Machine-learning estimates, not calculations

According to ML-estimated r²SCAN+rVV10, I4/m Nb$_5$Te$_4$(100) grown on P6/mmm LaGa$_2$(0001) has a work of separation of 1.3 J/m².
At the ML-estimated r²SCAN+rVV10 level, I41/amd ScVO4(101) on P63/mmc MoTe2(0001) shows a work of separation of 0.4 J/m².
At the ML-estimated r²SCAN+rVV10 level, P6$_3$/mcm Ti$_5$Si$_3$(10-11) grown on Pm-3m VTc(111) shows a work of separation of 4.8 J/m².
At the ML-estimated r²SCAN+rVV10 level, P21/m HfTe3(001) on P31c Ge3N4(10-10) (remark: this method failed a lab check: work of separation) shows a work of separation of 0.9 J/m².